Machine-learning estimates, not calculations

monoclinic hafnium oxide (P21/c), substitutional magnesium impurity at the hafnium site paired with a substitutional lithium impurity at the hafnium site / ML-HSE06 (remark: shallow levels aren't counted) / acceptor ionization energy (0/1-): 1.05 eV
CuAu-I ordered InGaAs2 (P-4m2), P on In's site next to Zr on Ga's site, an ordered alloy / ML-estimated HSE06 (remark: shallow levels aren't counted) / (2+/1+) thermodynamic transition level above the valence band edge: 0.19 eV
wurtzite AlN (P63mc), B on Al's site next to Fe on Al's site / ML-HSE06 (remark: shallow levels aren't counted) / (1+/0) thermodynamic transition level above the valence band edge: 0.71 eV
rhombohedral lanthanum aluminate, substitutional strontium impurity at the aluminum site paired with a substitutional indium impurity at the aluminum site / ML-HSE06 (remark: shallow levels aren't counted) / (2+/1+) thermodynamic transition level above the valence band edge: 0.24 eV
anatase titanium dioxide, substitutional niobium impurity at the titanium site paired with a substitutional chlorine impurity at the oxygen site / estimated HSE06 (remark: shallow levels aren't counted) / (4+/2+) thermodynamic transition level above the valence band edge: 1.04 eV
cubic aluminum arsenide, substitutional sodium impurity at the aluminum site paired with an arsenic-on-aluminum antisite defect / ML-HSE06 (remark: shallow levels aren't counted) / (1+/0) thermodynamic transition level above the valence band edge: 0.2 eV
molybdenite (molybdenum disulfide) (P63/mmc), substitutional rhenium impurity at the molybdenum site paired with a substitutional germanium impurity at the molybdenum site / estimated HSE06 (remark: shallow levels aren't counted) / acceptor ionization energy (0/1-): 0.34 eV
bixbyite indium oxide, indium monovacancy paired with a substitutional beryllium impurity at the indium site / surrogate HSE06 (remark: shallow levels aren't counted) / (2+/1+) thermodynamic transition level above the valence band edge: 0.58 eV
hexagonal boron nitride, interstitial beryllium paired with a substitutional oxygen impurity at the nitrogen site / ML-predicted HSE06 (remark: shallow levels aren't counted) / acceptor ionization energy (0/1-): 5.01 eV
2H-tungsten diselenide (P63/mmc), interstitial beryllium paired with a substitutional oxygen impurity at the selenium site / estimated HSE06 (remark: shallow levels aren't counted) / (1+/0) thermodynamic transition level above the valence band edge: 1.14 eV
diamond (carbon), interstitial nitrogen paired with a substitutional arsenic impurity / surrogate HSE06 (remark: shallow levels aren't counted) / (1+/0) thermodynamic transition level above the valence band edge: 1.79 eV
ceria (CeO2) (Fm-3m), substitutional silicon impurity at the oxygen site paired with a substitutional carbon impurity at the cerium site / ML-estimated HSE06 (remark: shallow levels aren't counted) / (2+/0) thermodynamic transition level above the valence band edge: 2.51 eV